Rough figures, taken from calculations and perturbed at random.

If approximate r²SCAN is used for Mo migration by the vacancy mechanism in Cu (Fm-3m, fcc, on Cu's site, paired with a vacancy of Cu), the resulting binding energy between a solute atom and a vacancy (positive if favourable) is about 0.0 eV.
The φBp for GaGeTe(0001) [R-3m] covered by CuTe(001) [Pmmn] (remark: this method failed a lab check: a barrier's change between two metals on one substrate), according to approximate r2SCAN+rVV10 with HSE06 band edges, is about -0.21 eV.
For reference, the approximate r2SCAN+rVV10 W_sep for Sr(111) on C(0001) (graphite structure) (remark: this method failed its lab check) is about 1.11 J/m².
When AlP/GaAs on GaAs(001) is treated with approximate HSE06 with spin–orbit coupling, the electron barrier from AlP into GaAs is 0.16 eV.
Based on approximate r²SCAN, the lowest energy found at a separation of 4.16 Å relative to the nearest-neighbor pair (charge state -1) for Ga on Al's site next to N on O's site in alpha-Al2O3 (R-3c) is estimated at 0.4 eV.
